Approximate values from a learned model for known or invented materials.

ML-r2SCAN meta-GGA gives hexagonal TbMgPb (P63mc) an interband ε2 (2 eV) of 21.4.
ML-r2SCAN+rVV10 gives rhombohedral Y6NiBi5Se3 (R32) an interband ε2 (2 eV) of 11.5.